Output of a DFT surrogate for materials that may not exist (not calculations)

melt-quenched amorphous Si–P–O–N (32.1 at.% Si, 2.8 at.% P, 52.7 at.% O and 12.4 at.% N)
functional: ML-r2SCAN
remark: a learned potential made the glass
ε$_{s}$: 4.58

amorphous Si10Se64Te26
functional: ML-r2SCAN+D3
remark: a learned potential made the glass
formation energy per atom: -0.05 eV atom⁻¹

orthorhombic V$_{2}$C (010)/cubic Y$_{2}$O$_{3}$ (110) Schottky contact
functional: ML-r2SCAN+rVV10 with HSE06 band edges
remark: this method failed a lab check
n-type barrier height: 1.15 eV

a-SiO$_{2}$/a-HfO$_{2}$ (oxide layer: 50% Sc + 50% Po, 3.6×10¹⁴ cations/cm²)
functional: ML-r2SCAN
remark: a learned potential made the glass; this method failed a lab check; the HfO2 is largely crystalline
ΔV$_{th}$: -0.675 V

Cu (111)/1L-PdS$_{2}$ contact
functional: ML-r2SCAN+rVV10
unrelaxed separation energy per unit area: 1.29 J/m2

Ir (001)/Si$_{2}$N$_{2}$O (010) (sinoite type) stack
functional: ML-r2SCAN+rVV10 with HSE06 band edges
n-type barrier height: 4.46 eV

Cu2ZnSnS4 [Pmn21], C on S's site, in the growth that favours it most
functional: ML-r2SCAN with HSE06 band edges
remark: further charges may be stable
defect formation energy E^f for a mid-gap Fermi level: 3.80 eV

Ag2MgZrS4 [I-42m], Ag and Mg on each other's sites, charge: 0
functional: ML-r2SCAN
energy cost of swapping two nearby atoms: 0.25 eV

TaC (100)/1L-MoSe$_{2}$ contact
functional: ML-r2SCAN+rVV10
unrelaxed separation energy per unit area: 0.72 J/m2

K$_{2}$Cr$_{2}$Se$_{3}$O$_{3}$F$_{2}$ [P2$_{1}$/c, monoclinic]
functional: ML-r2SCAN
formation energy: -1.84 eV atom⁻¹

langasite-type Ca$_{3}$Al$_{3}$NbSi$_{2}$O$_{14}$, F replacing O, growth conditions most conducive to defect formation
functional: ML-r2SCAN with HSE06 band edges
remark: further charges may be stable
defect formation energy E^f for a mid-gap Fermi level: -0.33 eV

CuCo$_{2}$InS$_{4}$ [I$\bar{4}$2m, tetragonal]
functional: ML-r2SCANh
predicted E$_{gap}$: 1.68 eV